Estimates, from a fitted model

# ML-estimated melting temperature [kelvins]; ML-estimated Knoop hardness [HV]; ML-estimated thermal conductivity [W m⁻¹ K⁻¹]; ML-estimated formation energy [eV per atom]
PdNb | 1955 331 45.7 -0.32
NdAgP2Se6 (P-31c) | 1082 187 1.52 -0.70
Cu<sub>2</sub>Co<sub>3</sub>Nd<sub>3</sub>Te<sub>11</sub> | 1229 260 1.39 -0.74
N10H7 | 276 71 2.84 0.22
Sb<sub>3</sub>Hf<sub>5</sub> | 2153 480 4.14 -0.68
Ca3W0.75Mo0.25O6 | 2254 645 2.29 -3.0
Pd<sub>2</sub>Ti | 1728 314 24.7 -0.58
Sn<sub>3</sub>Mg<sub>3</sub>HoAs<sub>7</sub> | 1162 358 1.56 -0.52
CdLi<sub>2</sub>GeSe<sub>4</sub> | 1047 188 2.06 -0.9
TbRb<sub>3</sub>Cl<sub>6</sub> | 1073 49.7 0.86 -2.4
EuGa6 | 853 358 8.5 -0.36
Cd<sub>2</sub>In | 485 57 75 -0.03
YbMg13 | 869 141 41.0 -0.04
Cs2PbBr6 | 768 65 0.424 -1.4
TbGePt<sub>3</sub> (P4mm) | 1723 476 8.8 -1.0
PtSe | 1503 270 11.3 -0.32
Ta<sub>0.9</sub>Se<sub>0.1</sub> | 2505 609 6.9 -0.20
Mo<sub>0.6</sub>Nb<sub>0.4</sub>Se<sub>2</sub> | 1466 349 8.1 -0.8
CdIn<sub>2</sub>Se<sub>3</sub>I | 1048 140 0.73 -0.64
AlY<sub>3</sub> | 1478 160 8.4 -0.31
TmGeIr | 2101 627 8.6 -1.0
SbGaF6 (R-3) | 735 286 1.70 -2.6
AlTa<sub>3</sub> | 2296 994 11.9 -0.16
KZr | 839 64 22.3 0.17
Fe<sub>3</sub>LaSi<sub>3</sub> | 1640 1003 3.68 -0.52
Ho26Au8In9 | 1515 308 6.9 -0.68
Te<sub>2</sub>As<sub>2</sub>O<sub>9</sub> | 960 462 3.07 -1.3
EuAs9W6 | 1847 725 4.14 -0.30
As$_2$CuGaSe$_6$ (P$\bar{3}$1c) | 766 200 1.44 -0.29
Rh<sub>2</sub>NiSb | 1577 331 35.0 -0.35
Sn<sub>3</sub>YbLi<sub>7</sub> | 1113 251 5.3 -0.47
AgSrNdSe<sub>3</sub> | 1485 185 1.08 -1.7